# ML estimates for known or invented materials (not simulated directly)

Formula, Space group, System, Theory, Result
ZrIr2Pt2 intermetallic, Cmmm, (100) slab, ML-RPBE, OH adsorption energy (RPBE) -0.06 eV
CaRhF6 (calcium rhodium fluoride), Fm-3m, -, ML-DFT-r2SCAN, hole mass 8.6 m0